Surrogate-model predictions for materials that may not exist:

ML-r²SCAN predicts that the (100) facet of LiAlMo2O8 (lithium aluminum molybdate) [P-1, #2] has a surface energy σ of 0.4 J/m2.
ML-r²SCAN gives a (111)-oriented BaV2F12 surface [Fd-3, #203] a surface energy σ of 0.1 J/m2.